Rough figures, taken from calculations and perturbed at random

θ-aluminum oxide, gallium–silicon complex (Ga_Al–Si_Al) / approximate HSE06 hybrid DFT / binding energy (positive if they attract) (between neutral defects): -0.25 eV
C (space group Fd-3m), O on C's site next to O on C's site / approximate HSE06 hybrid DFT / binding energy (positive if they attract) (O_C(+1) + O_C(+1) → O_C–O_C(+2)): 4.37 eV
wurtzite gallium(III) nitride, scandium–silicon complex (Sc_Ga–Si_Ga) / approximate HSE06 hybrid DFT / binding energy (positive if they attract) (Fermi level at the valence band's top): -0.18 eV
baddeleyite-type hafnia, carbon–sulfur complex (C_O–S_O) / approximate HSE06 hybrid DFT (remark: a level of C_O–S_O may be missing) / binding energy (positive if they attract) (C_O(+2) + S_O(0) → C_O–S_O(+2)): 2.15 eV
4H-silicon carbide, phosphorus–carbon complex (P_Si–C_i) / approximate HSE06 hybrid DFT / binding energy (positive if they attract) (between neutral defects): 2.16 eV
baddeleyite (zirconium dioxide), magnesium–titanium complex (Mg_Zr–Ti_Zr) / approximate HSE06 hybrid DFT / binding energy (positive if they attract) (Mg_Zr(0) + Ti_Zr(0) → Mg_Zr–Ti_Zr(0)): 0.6 eV
beta-Ga2O3 (space group C2/m), Mg on Ga's site next to a vacancy of Ga / approximate HSE06 hybrid DFT (remark: Mg_Ga–v_Ga(0) can rearrange into a lower defect; Mg_Ga–v_Ga can rearrange into a lower defect; v_Ga can rearrange into a lower defect) / binding energy (positive if they attract) (between neutral defects): 0.53 eV